Neural-network predictions for materials that may not exist

an ML model of a dielectric-dependent hybrid + spin-orbit coupling run on BaSnO3/Pb0.5Sr0.5TiO3 heterojunction grown on BaSnO3(001) (remark: this method failed a lab check) finished: Ec(second layer) - Ec(first layer) = 0.81 eV
ML-r²SCAN run on NiGa3Dy3SO13 in P1, #1 finished: r2SCAN electronic dielectric constant = 4.00
ML-r²SCAN+D4 run on Pt3Se4 in P-3m1, #164 finished: B0 = 59 GPa
ML-HSE run on GePSe in Pnna, #52 finished: high-frequency dielectric constant ε∞ = 7.68